Machine-learned estimates follow: all values approximate what the named method would give, and none is a calculation or measurement. Some random noise has been added.

As for one N atom in an interstitial position at the boundary between Si (100) and a film of Na (remark: an idealized interface), the interfacial segregation energy with ML-estimated r2SCAN comes out at -1.47 eV.
Applied to a substitutional Ga atom placed at the ScIr$_2$ (relaxed from COD 2310175)-on-SiGe (110) interface (remark: an idealized interface), ML-estimated r2SCAN gives the segregation energy (negative when the best interface site is more stable than a site inside the semiconductor) as about -0.6 eV.
The predicted bulk-to-interface transfer energy (dopant energy at the best interface site minus that in the semiconductor) for vanadium at an interstitial site at the interface of Si (100) with an overlayer of Pt$_2$Ge (remark: an idealized interface), using ML-estimated r2SCAN, is about -1.7 eV.
With exchange and correlation described by ML-estimated r2SCAN, the interface segregation energy for C occupying one Si site in the interfacial region of Zr$_2$Si (relaxed from COD 2310931)/SiGe (110) (remark: an idealized interface) is -1.7 eV.
For an interstitial Nb atom at the interface that Ge (100) forms with Cu (remark: an idealized interface), the dopant segregation energy expected from ML-estimated r2SCAN is about -1.9 eV.
Applied to the Mn interstitial located at the Ge (100)/YCu$_2$ (relaxed from COD 2310298) boundary (remark: an idealized interface), ML-estimated r2SCAN gives the segregation energy (negative when the best interface site is more stable than a site inside the semiconductor) as -3.3 eV.
ML-estimated r2SCAN segregation energy (energy change on moving the dopant from inside the semiconductor to its most stable interface site) for Zr at an interstitial site at an interface site in the WP$_2$/Si (111) stack (remark: an idealized interface): -3.0 eV.
If ML-estimated r2SCAN is used for interstitial H at the buried interface of Zr$_{0.9}$Y$_{0.1}$O$_{1.95}$-covered Si (100) (remark: an idealized interface; a learned potential made the glass), the resulting minimum segregation energy (interface minus semiconductor interior, at the most favourable site) is -1.0 eV.
The ML-estimated r2SCAN segregation energy per dopant atom for interstitial Cu at the interface of Ho$_{0.7}$Si$_{0.3}$O$_{1.41}$N$_{0.16}$ on Ge (100) (remark: an idealized interface; a learned potential made the glass) is -1.27 eV.
Based on ML-estimated r2SCAN, the minimum segregation energy (interface minus semiconductor interior, at the most favourable site) for a single Ga atom replacing Ge at the interface between RhSi and Ge (110) (remark: an idealized interface) is estimated at -1.1 eV.
For one Ru atom in an interstitial position at an interface site in the GdSi$_2$/Si (100) stack (remark: an idealized interface), ML-estimated r2SCAN gives the solute segregation energy (energy with the dopant at its preferred interface site less that with it in the semiconductor) as -2.9 eV.
The dopant segregation energy (best interface site relative to the semiconductor interior, negative if the interface is preferred) for substitutional N on the Si site placed at the ScPt-on-Si (111) interface (remark: an idealized interface), according to ML-estimated r2SCAN, is -1.07 eV.
The ML-estimated r2SCAN prediction for the segregation energy (minimum dopant energy over interface sites minus its energy within the semiconductor) of the LaNi$_3$/Si (111) heterointerface hosting an extra B atom between lattice sites (remark: an idealized interface) is -3.7 eV.
